Rough figures, taken from calculations and perturbed at random.

The short answer is that the approximate HSE06 binding energy (positive if they attract) (between neutral defects) for the complex formed by a Nb-on-Zr substitution and a La-on-Zr substitution in monoclinic zirconia (P2₁/c) is about 3.36 eV.
Our approximate HSE06 estimate of the binding energy (positive if they attract) (Be_In(-1) + P_In(+1) → Be_In–P_In(0)) for the complex formed by a P-on-In antisite defect and a Be-on-In substitution in zinc-blende indium phosphide (F4̄3m) is about -0.07 eV.
Within approximate r²SCAN, the migration barrier (in all three dimensions) for He hopping between interstitial positions in zinc-blende ZnS (charge state 0) comes to 0.3 eV.
Evaluating the shift of the electron barrier for Al for Si in the film (site 7, with 7 Ti and 3 Si as neighbours) at a contact of amorphous Ti0.50Si0.50 on Si, sample 6 with approximate r2SCAN (VASP, unrelaxed, k points: 4) gives 0.1 eV.
Note that the approximate HSE06 with spin–orbit coupling hole barrier from the first layer into the second for GaAsSb (Sb fraction 0.5)/GaAsSb (Sb fraction 0.8125) (substrate: InP(001)) is about -0.43 eV.
What does approximate r²SCAN give for the segregation energy at the deepest site of K in an hcp Co matrix (T = 800 K)? about -1.41 eV.
What does approximate r2SCAN+rVV10 give for the work of separation of Fm-3m VH2(110) on I41/amd HfSiO4(100) (remark: this method failed a lab check: work of separation)? 1.2 J/m².
Our approximate r²SCAN estimate of the segregation energy (from the interior of Si) for O (interstitial) at the boundary between the GaP layer and the underlying Si(001) (1.69×10¹⁴/cm²) is -0.23 eV.
The entry for the complex formed by an O vacancy and a F-on-O substitution in zircon-type ZrSiO₄ records the approximate PBE0 transition level above valence band (+1/-1) as about 6.16 eV.
The table lists the approximate r2SCAN (VASP, unrelaxed, k points: 4) segregation energy from the bulk for P substituting for Ge in plane 3 (site 2, 3 Ge and 1 Si neighbors) at the a-Ni₀.₅₀(Si,Ge)0.50/Si₀.₅Ge₀.₅ interface, sample 3 as -0.72 eV.
For a P-on-Si substitution in zircon-type hafnium silicate (remark: some electrons of P_Si(-3) may be the host's own; some electrons of P_Si(-5) may be the host's own; P_Si(-5) may not be converged), we find the approximate r²SCAN transition level above valence band (-3/-5) to be 5.86 eV.
